Surrogate-model predictions

Within surrogate r2SCAN+rVV10, P-3m1 PtTe2(0001) on Fm-3m AcH2(111) is found to have a work of separation per unit area of 1.63 J m-2.
CuAu(110) deposited on LaZn5(10-10) was studied in surrogate r2SCAN+rVV10, where its work of separation per unit area equals 2.71 J m-2.